# Properties predicted by machine learning for real and hypothetical materials

We ran ML-r2SCAN with HSE06 band edges on an aluminum substitutional on silicon (AlSi) in CdSiF₆ (space group R-3m, No. 166) (remark: further charges may be stable) and found that its (0/-1) charge transition level above the VBM is 2.47 eV. When magnesium on the bismuth site (MgBi) in bismuth magnesium oxide Bi₂MgO₄ (space group P4/ncc, No. 130) is calculated with ML-DD-RSH-CAM (remark: further charges may be stable), the (0/-1) charge transition level above the VBM is 1.52 eV.